Estimated by a model fitted to DFT

## Fm-3m Ir(110) on Pm-3n V3Ge(110)
ML-estimated r2SCAN+rVV10 results
interfacial work of separation: 7.6 J/m²

## Bi2Ir2O7(111)/Tc(0001)
ML-estimated r2SCAN+rVV10 results
interfacial work of separation: 3.43 J/m²